Compound & Theory & Remark & Result \\
\hline
KNbO3/Ba0.5Pb0.5HfO3 on PbHfO3(001) & an ML model of a dielectric-dependent hybrid with spin–orbit coupling & this method failed a lab check & conduction band offset of Ba$_{0.5}$Pb$_{0.5}$HfO$_3$ with respect to KNbO$_3$ 1.84 eV \\
interface of PbTiO$_3$ with LaYO$_3$ on Ba$_{0.5}$Pb$_{0.5}$TiO$_3$(001) & an ML model of a dielectric-dependent hybrid with spin–orbit coupling & this method failed a lab check & conduction band offset of LaYO$_3$ with respect to PbTiO$_3$ 3.47 eV \\
interface of CaZr$_{0.75}$Ti$_{0.25}$O$_3$ with SrHfO$_3$ on YIn$_{0.75}$Lu$_{0.25}$O$_3$(001) & an ML model of a dielectric-dependent hybrid with spin–orbit coupling & this method failed a lab check & conduction band offset of SrHfO$_3$ with respect to CaZr$_{0.75}$Ti$_{0.25}$O$_3$ 1.29 eV \\
interface of Sr$_{0.5}$Pb$_{0.5}$Hf$_{0.75}$Ge$_{0.25}$O$_3$ with KTaO$_3$ on LaScO$_3$(001) & an ML model of a dielectric-dependent hybrid with spin–orbit coupling & this method failed a lab check & conduction band offset of KTaO$_3$ with respect to Sr$_{0.5}$Pb$_{0.5}$Hf$_{0.75}$Ge$_{0.25}$O$_3$ -1.44 eV \\
interface of Ca$_{0.5}$Pb$_{0.5}$Zr$_{0.5}$Hf$_{0.5}$O$_3$ with PbHfO$_3$ on KNbO$_3$(001) & an ML model of a dielectric-dependent hybrid with spin–orbit coupling & this method failed a lab check & conduction band offset of PbHfO$_3$ with respect to Ca$_{0.5}$Pb$_{0.5}$Zr$_{0.5}$Hf$_{0.5}$O$_3$ -1.74 eV \\
interface of PbHf$_{0.75}$Sn$_{0.25}$O$_3$ with SrHf$_{0.5}$Ti$_{0.5}$O$_3$ on PbHfO$_3$(001) & an ML model of a dielectric-dependent hybrid with spin–orbit coupling & this method failed a lab check & conduction band offset of SrHf$_{0.5}$Ti$_{0.5}$O$_3$ with respect to PbHf$_{0.75}$Sn$_{0.25}$O$_3$ 0.16 eV \\
interface of β-AlIn$_{0.5}$Ga$_{0.5}$O$_3$ with β-(Al$_{0.75}$Ga$_{0.25}$)$_2$O$_3$ on β-Ga$_2$O$_3$(001) & an ML model of a dielectric-dependent hybrid with spin–orbit coupling & this method failed a lab check & conduction band offset of β-Al$_{1.5}$Ga$_{0.5}$O$_3$ with respect to β-AlIn$_{0.5}$Ga$_{0.5}$O$_3$ 1.12 eV \\
interface of Ba$_{0.5}$Pb$_{0.5}$Zr$_{0.5}$Hf$_{0.5}$O$_3$ with Ba$_{0.5}$Pb$_{0.5}$SnO$_3$ on KTa$_{0.5}$Sb$_{0.5}$O$_3$(001) & an ML model of a dielectric-dependent hybrid with spin–orbit coupling & this method failed a lab check & conduction band offset of Ba$_{0.5}$Pb$_{0.5}$SnO$_3$ with respect to Ba$_{0.5}$Pb$_{0.5}$Zr$_{0.5}$Hf$_{0.5}$O$_3$ -1.46 eV \\